Machine-learning estimates, not calculations

We ran ML-estimated r2SCAN+rVV10 on Fd-3m C(111) on R-3m RbLaO2(0001) and found that its work of separation is 0.43 J m-2.
We ran ML-estimated r2SCAN+rVV10 on Cu (100) (Fm-3m)/BaI2 (001) (Pnma) (remark: this method failed a lab check: work of separation) and found that its work of separation is 0.65 J m-2.
When P4/mmm TiAl(001) on I-42m Cu2CdGeSe4(001) is calculated with ML-estimated r2SCAN+rVV10 (remark: this method failed a lab check: work of separation), the work of separation is 3.45 J m-2.
When TaB (111) (Cmcm)/ZnS (10-10) (P63mc) [4H polytype] is calculated with ML-estimated r2SCAN+rVV10 (remark: this method failed a lab check: work of separation), the work of separation is 1.5 J m-2.
We ran ML-estimated r2SCAN+rVV10 on Pm-3m YbHg(111) on R-3 CrGeTe3(0001) (remark: this method failed a lab check: work of separation) and found that its work of separation is 1.05 J m-2.
We ran ML-estimated r2SCAN+rVV10 on ScNi2 (100) (Fd-3m)/NbN (100) (Fm-3m) and found that its work of separation is 2.55 J m-2.
We ran ML-estimated r2SCAN+rVV10 on HfTe3 (001) (P21/m)/ThGe (100) (Fm-3m) and found that its work of separation is 1.03 J m-2.
We ran ML-estimated r2SCAN+rVV10 on HgIn (11-20) (R-3m)/MgPd (110) (Pm-3m) and found that its work of separation is 1.8 J m-2.
We ran ML-estimated r2SCAN+rVV10 on P21/m In6S7(100) on Pnma LaAsTe(001) and found that its work of separation is 0.77 J m-2.
When Pm-3m TiRu(111) on P6/mmm YCo5(0001) is calculated with ML-estimated r2SCAN+rVV10, the work of separation is 4.27 J m-2.
When CdP2 (100) (Pna21)/LaAlO3 (100) (Pm-3m) is calculated with ML-estimated r2SCAN+rVV10, the work of separation is 0.83 J m-2.
When MnIr (112) (P4/mmm)/CuAu (110) (P4/mmm) is calculated with ML-estimated r2SCAN+rVV10, the work of separation is 3.32 J m-2.
When Zn2SnO4 (101) (Imma) [spinel (111)]/SiC (111)B (F-43m) is calculated with ML-estimated r2SCAN+rVV10, the work of separation is 2.78 J m-2.
We ran ML-estimated r2SCAN+rVV10 on Ca (110) (Fm-3m)/La2O3 (110) (Ia-3) (remark: this method failed a lab check: work of separation) and found that its work of separation is 1.4 J m-2.
When P-6m2 TaN(10-10) on R-3m Sb(0001) is calculated with ML-estimated r2SCAN+rVV10, the work of separation is 0.51 J m-2.
We ran ML-estimated r2SCAN+rVV10 on Dy (10-11) (P63/mmc)/SrSn (010) (Cmcm) and found that its work of separation is 1.11 J m-2.
When Ag2MoO4 (110) (Fd-3m)/RbNdS2 (10-14) (R-3m) is calculated with ML-estimated r2SCAN+rVV10, the work of separation is 1.01 J m-2.
We ran ML-estimated r2SCAN+rVV10 on Pnma SrZrO3(001) on Pnma GdScO3(001) and found that its work of separation is 3.19 J m-2.
We ran ML-estimated r2SCAN+rVV10 on P63mc MoN(11-20) on Pna21 CdP2(100) (remark: this method failed a lab check: work of separation) and found that its work of separation is 2.08 J m-2.
We ran ML-estimated r2SCAN+rVV10 on TaN (10-11) (P-62m)/ZrH2 (101) (I4/mmm) and found that its work of separation is 2.89 J m-2.
We ran ML-estimated r2SCAN+rVV10 on Rh (111) on top of W5Si3 (101) (W5Si3 structure) (remark: this method has passed no lab check, and failed one on pairs that react) and found that its work of separation is 5.35 J m-2.
We ran ML-estimated r2SCAN+rVV10 on Ti2GaC (0001) (P63/mmc)/YbHg (110) (Pm-3m) and found that its work of separation is 2.84 J m-2.
When Pnma BaI2(100) on Cmc21 Bi2SiO5(100) is calculated with ML-estimated r2SCAN+rVV10, the work of separation is 0.79 J m-2.
When ZrNi3 (10-10) (P63/mmc)/YB12 (100) (Fm-3m) is calculated with ML-estimated r2SCAN+rVV10, the work of separation is 4.51 J m-2.
When LiF (100) (Fm-3m)/MgGeAs2 (110) (I-42d) is calculated with ML-estimated r2SCAN+rVV10, the work of separation is 0.27 J m-2.
We ran ML-estimated r2SCAN+rVV10 on Pnma ZrGe(010) on P-3m1 Tm2O2S(01-11) (remark: this method failed a lab check: work of separation) and found that its work of separation is 1.54 J m-2.
When TiAl3 (001) (I4/mmm)/SnO (001) (P4/nmm) is calculated with ML-estimated r2SCAN+rVV10 (remark: this method failed a lab check: work of separation), the work of separation is 1.53 J m-2.
When P42/mnm IrO2(110) on Fd-3m PrMg2(100) is calculated with ML-estimated r2SCAN+rVV10, the work of separation is 5.16 J m-2.
When Ni (111) (Fm-3m)/HfH2 (101) (I4/mmm) is calculated with ML-estimated r2SCAN+rVV10, the work of separation is 3.57 J m-2.
We ran ML-estimated r2SCAN+rVV10 on Im-3m Li(100) on P63/mmc NiSb(10-11) and found that its work of separation is 2.01 J m-2.
We ran ML-estimated r2SCAN+rVV10 on TaN (10-10) (P-62m)/ScAl3N4 (010) (Cm) [wurtzite (11-20)] (remark: this method failed a lab check: work of separation) and found that its work of separation is 2.73 J m-2.
We ran ML-estimated r2SCAN+rVV10 on Mo3Si (100) (Pm-3n)/Ca3PN (100) (Pm-3m) (remark: this method failed a lab check: work of separation) and found that its work of separation is 2.58 J m-2.